Estimates for ideal, clean interfaces

When Fd-3m PrMg2(110) on P63/mcm Ti5Si3(10-10) is calculated with estimated r²SCAN+rVV10, the work of separation is 2.71 J/m².

When Mo2GaC(0001) covered by MoB2(10-14) is calculated with estimated r²SCAN+rVV10, the work of separation is 4.92 J/m².

When YB12(111) covered by SrSn(010) is calculated with estimated r²SCAN+rVV10, the work of separation is 1.98 J/m².

When CoSi2(111) covered by Re(0001) is calculated with estimated r²SCAN+rVV10, the work of separation is 4.36 J/m².

When P-3m1 Ni2In3(01-11) on I4/mmm Ba2ZrO4(001) is calculated with estimated r²SCAN+rVV10 (remark: this method failed a lab check: work of separation), the work of separation is 0.84 J/m².

We ran estimated r²SCAN+rVV10 on Ag3PO4(100) covered by Ba2PdF6(100) and found that its work of separation is 0.89 J/m².

When OsP2(101) covered by Al(111) is calculated with estimated r²SCAN+rVV10 (remark: this method failed a lab check: work of separation), the work of separation is 2.44 J/m².

We ran estimated r²SCAN+rVV10 on Fe3Si(100) covered by Ru(10-10) and found that its work of separation is 5.53 J/m².

We ran estimated r²SCAN+rVV10 on Ir2P(110) covered by ZrGe(001) and found that its work of separation is 3.19 J/m².

We ran estimated r²SCAN+rVV10 on Pnma NiSi(011) on Fm-3m Al(111) and found that its work of separation is 2.18 J/m².

When AgCl(110) covered by LaTaO4(001) is calculated with estimated r²SCAN+rVV10, the work of separation is 1.04 J/m².

We ran estimated r²SCAN+rVV10 on Co2MnSi(110) covered by Zr3O(0001) and found that its work of separation is 4.18 J/m².

We ran estimated r²SCAN+rVV10 on Rb2Te(111) covered by PtGe(011) (remark: this method failed a lab check: work of separation) and found that its work of separation is 0.47 J/m².

When Sr2Ta2O7(010) covered by NiAs(10-10) is calculated with estimated r²SCAN+rVV10 (remark: this method failed a lab check: work of separation), the work of separation is 0.34 J/m².

We ran estimated r²SCAN+rVV10 on R-3m Ba2PCl(01-12) on R-3m NaYS2(0001) and found that its work of separation is 0.95 J/m².

When BaCO3(001) covered by Zn(10-10) is calculated with estimated r²SCAN+rVV10 (remark: this method failed a lab check: work of separation), the work of separation is 0.34 J/m².

When Cs2ZrCl6(110) covered by PdCoO2(0001) is calculated with estimated r²SCAN+rVV10 (remark: this method failed a lab check: work of separation), the work of separation is 0.77 J/m².

When SrTiO3(100) covered by Ar(100) is calculated with estimated r²SCAN+rVV10, the work of separation is 0.18 J/m².

When P-6m2 WC(11-20) on Fm-3m TbTe(100) is calculated with estimated r²SCAN+rVV10, the work of separation is 2.07 J/m².

When I4/mmm WSi2(101) on Pnma SrZnO2(001) is calculated with estimated r²SCAN+rVV10 (remark: this method failed a lab check: work of separation), the work of separation is 1.65 J/m².

When Ba3P4(010) covered by Nb2Se9(001) is calculated with estimated r²SCAN+rVV10, the work of separation is 0.85 J/m².

We ran estimated r²SCAN+rVV10 on Bi2Ir2O7(111) covered by LaCu2(0001) and found that its work of separation is 4.14 J/m².

We ran estimated r²SCAN+rVV10 on MgV2O6(001) covered by Ta3B2(100) (remark: this method failed a lab check: work of separation) and found that its work of separation is 2.24 J/m².

We ran estimated r²SCAN+rVV10 on Pt6Si5(001) covered by LaCu2(10-11) and found that its work of separation is 2.86 J/m².